NbSi₂(0001) (P6₂22)/LiC(011) (Immm) interface; ML-r2SCAN+rVV10; interface dipole: 1.60 eV
ScSb(100) (Fm3̄m)/Ga₂O₃(100) (C2/m) interface, coincidence cell 2; ML-r2SCAN+rVV10; interface dipole: 0.09 eV
Er₂O₂Se(0001) (P3̄m1)/YCuO₂(112̄0) (P6₃/mmc) interface; ML-r2SCAN+rVV10; interface dipole: 0.80 eV
Hf₅Te₄(100) (I4/m)/ZrO₂(100) (P4₂/nmc) interface; ML-r2SCAN+rVV10; interface dipole: 1.10 eV
Sr₃As₄(010) (Fdd2)/BN(0001) (P6₃/mmc) interface; ML-r2SCAN+rVV10; interface dipole: 0.45 eV
P-4m2 CdZnTe2(100) [zincblende (110)] on Pm-3m LaAlO3(110); ML-r2SCAN+rVV10; interface dipole: 0.59 eV
Fm-3m CoSi2(111) on I-42d CuGaS2(101); ML-r2SCAN+rVV10; interface dipole: 0.43 eV
SiC(110) (F4̄3m)/Rb₂ZnCl₄(010) (Pnma) interface; ML-r2SCAN+rVV10; interface dipole: 1.24 eV
MgAl₂O₄(110) (Fd3̄m)/InPS₄(100) (I4̄) interface; ML-r2SCAN+rVV10; interface dipole: -0.51 eV
InP(100) (F4̄3m)/SnO(001) (P4/nmm) interface; ML-r2SCAN+rVV10; interface dipole: 0.76 eV
ZnAl₂S₄(110) (Fd3̄m)/NaTlO₂(101̄4) (R3̄m) interface; ML-r2SCAN+rVV10; interface dipole: 1.62 eV
Ba₂Nb₅O₉(001) (P4/mmm)/MoTe₂(0001) (P6₃/mmc) interface; ML-r2SCAN+rVV10; interface dipole: -1.73 eV
CdBr₂(0001) (P6₃mc) [4H polytype]/BaS₃(100) (P4̄2₁m) interface; ML-r2SCAN+rVV10; interface dipole: -0.19 eV
Li₃PO₄(100) (Pnma)/Ba₂OTe(001) (P4/nmm) interface; ML-r2SCAN+rVV10; interface dipole: -0.16 eV
ZnTe(110) (F4̄3m)/Ga₂O₃(101̄1) (R3̄c) interface; ML-r2SCAN+rVV10; interface dipole: -0.36 eV
Ti(101̄0) (P6₃/mmc)/SrGeTeO₆(0001) (P312) interface; ML-r2SCAN+rVV10; interface dipole: 2.68 eV